Output of a DFT surrogate for materials that may not exist

Ag1 F7 La2 (No. 166) by ML-r²SCAN -> estimated gap slope with log volume 0.3 eV
ordered Ba0.5Ca0.5O (No. 105) by ML-r2SCAN+rVV10 -> estimated gap slope with log volume 1.7 eV